Neural-network predictions for materials that may not exist

[ML-r2SCAN+rVV10 with HSE06 band edges] NiTe2/1L-HfSe2 junction (remark: this method failed a lab check): n-type SBH = 0.25 eV
[ML-r2SCAN+rVV10 with HSE06 band edges] Ir(111)/1L-PbI2 junction (remark: this method failed a lab check): n-type SBH = 0.38 eV